Machine-learning estimates, not calculations

{"formula": "Ga(010) on Sn-ended Zr2SnC(0001) (211 MAX structure)", "xc": "ML-estimated r2SCAN+rVV10", "remark": "this method has passed no lab check, and failed one on pairs that react", "interfacial cleavage energy [J m⁻²]": 1.85}
{"formula": "hexagonal TiB2(0001)/orthorhombic Ag3Sn(100) interface", "xc": "ML-estimated r2SCAN+rVV10", "work of separation (WoS) [J m⁻²]": 3.6}
{"formula": "A15 Cr3Si(110)/tetragonal Zr2Si(001) interface", "xc": "ML-estimated r2SCAN+rVV10", "work of separation (WoS) [J m⁻²]": 4.56}
{"formula": "tetragonal Nb3Si(100)/cubic ZrB12(100) interface", "xc": "ML-estimated r2SCAN+rVV10", "work of separation (WoS) [J m⁻²]": 4.35}
{"formula": "cubic V3Si(111)/monoclinic NbTe2(20-1) interface", "xc": "ML-estimated r2SCAN+rVV10", "work of separation (WoS) [J m⁻²]": 2.36}
{"formula": "Ir(001) bonded to Ta2C(01−12) (anti-CdI2 type)", "xc": "ML-estimated r2SCAN+rVV10", "remark": "this method has passed no lab check, and failed one on pairs that react", "interfacial cleavage energy [J m⁻²]": 5.51}
{"formula": "Cu(001) bonded to CaMoO4(001) (scheelite type)", "xc": "ML-estimated r2SCAN+rVV10", "remark": "this method failed a lab check: a work of adhesion's change between two substrates", "interfacial cleavage energy [J m⁻²]": 0.7}
{"formula": "I4/mcm Mo2B(211) on Fm-3m PbS(110)", "xc": "ML-estimated r2SCAN+rVV10", "remark": "this method failed a lab check: work of separation", "work of separation (WoS) [J m⁻²]": 2.01}